# Predictions of a model fitted to DFT for known or invented materials

When Ir on Ge's site in Ge3Si13 (space group P1) (in the growth that favours it most) is calculated with ML-r²SCAN with HSE06 band edges (remark: further charges may be stable), the E_form (EF at midgap) is 2.5 eV.
When orthorhombic Zr2Se(100) on rhombohedral GeTe(11-20) is calculated with ML-r²SCAN+rVV10 with HSE06 band edges (remark: this method failed a lab check), the n-SBH is 0.5 eV.